A fitted model's guesses for real and hypothetical materials (not simulated directly):

Calculations on CdSc₃C (space group Pm3̄m) with ML-r2SCAN meta-GGA yield a states at the Fermi level of 0.647 per eV per atom.

With ML-r2SCAN meta-GGA, we obtain for CuPt₂Ti (space group P4/mmm) a states at the Fermi level of 0.543 per eV per atom.